According to ML-r²SCAN, monoclinic Ba2Ir2Si (C2/c) has a shear modulus of 26 GPa.
According to ML-r²SCAN, orthorhombic Sr5CaMn6 (Immm) has a shear modulus of 14 GPa.